La2Pd3Nb4Si (space group #115) by ML-r²SCAN → interband ε2 (3 eV) 15
AgLuO2 (space group #180) by ML-r2SCAN shifted to the HSE06 gap → onset of direct absorption at 1 per μm 4.0 eV
Y4InAg5 (space group #123) by ML-r²SCAN → formation energy with spin-orbit coupling -0.3 eV/atom
FePt3Pd2 (space group Cmmm) by ML-r²SCAN → lowest plasma frequency 4.8 eV
NaMn2AsO6 (space group #146) by ML-r2SCAN+U → distance to the next conduction band of its spin 0.2 eV
C8H14Cl2N2O2Pd (space group #2) by ML-r2SCAN with spin–orbit coupling → valence spin splitting 0.0 meV
Ti2Ga on InP(110) by ML-r2SCAN with HSE06 band edges (remark: this method failed a lab check) → hole barrier 1.1 eV
Rh(111) on WSi-ended W5Si3(110) (W5Si3 structure) by ML-r2SCAN+rVV10 → spacing 1.8 Å
YPt4CuGa2 (space group #166) by ML-r²SCAN → reflectance (450 nm) 52 %
V5Cd10Ir2Cl30O3 (space group #1) by ML-r2SCAN+U and HSE06 → strongest infrared line 564 cm-1
disilver oxide (space group #74) by ML-r²SCAN → daylight through a 10 nm film 57 %
Bi2O2IBr (space group P4mm) by ML-r2SCAN+rVV10 → cohesive energy 3.5 eV/atom
NaCrV2O7 (11-2) (space group #13) by ML-r2SCAN+U → filled surface states above valence top 0.45 eV
Ti5NiPt4 (space group #123) by ML-r²SCAN → largest spin moment within a sphere 0.7 μB
BaMg2AuGa (space group #107) by ML-r²SCAN → rms Fermi velocity 5.1 ×10⁵ m/s
Dy3Y13Se24 (space group #1) by ML-r²SCAN → Poisson ratio 0.29
Na3Ce4Tl3CuBr24 (space group #12) by ML-r2SCAN with spin–orbit coupling → valence spin splitting 0.0 meV
Mn2Ir2In3 (space group #62) by ML-r²SCAN → cohesive energy 4.2 eV/atom
Tl2PdO2 (space group #71) by ML-r2SCAN with spin–orbit coupling → conduction spin splitting 0 meV
Mg3SnGe2O9 (space group #55) by ML-r²SCAN → elastic constant (C44) 82 GPa
Hf2WZn (space group #123) by ML-r²SCAN → interband ε2 (2 eV) 14
La2VTe5 (space group #12) by ML-r2SCAN+rVV10 → magnetisation 0.07 T
Sb(0001) on top of pseudobrookite-structured Ta3N5(011) by ML-r2SCAN+rVV10 (remark: this method failed a lab check) → contact angle 63 degrees
LiCa2AlAs2Te (space group #10) by ML-r²SCAN → estimated least direct gap 1.2 eV
Ni9O10 (102) (space group #2) by ML-r2SCAN+U → filled surface states above valence top 0.20 eV
sodium hexafluoroscandate (space group #165) by ML-r2SCAN0 → density 2.8 g/cm³
Y28Fe3Ge7P22 (space group #166) by ML-r²SCAN (remark: probably metallic, and in good metals electrons carry most of the heat) → minimum lattice thermal conductivity 0.9 W/(m K)
BaRhCuAl5 (space group #44) by ML-r²SCAN → interband ε2 (2 eV) 17
YFe10Al2 (space group Fmmm) by ML-r²SCAN → reflectance (550 nm) 56 %
K2PaAt6 (space group #14) by ML-r2SCAN+rVV10 shifted to the HSE06 gap → onset of direct absorption at 1 per μm 3.6 eV
Mg2Al2Te5 (space group P-3m1) by ML-r2SCAN+rVV10 and r2SCAN → hole polaron mass 1.7 m_e
Sr2LaAg2 (space group #127) by ML-r²SCAN → resistivity times mean free path along best axis 24 ×10⁻¹⁶ Ω m²